Compound, Space group, System, Functional, ΔE_N (RPBE) [eV]
Mo3Te5, P-1, (001) surface, ML-RPBE, 1.6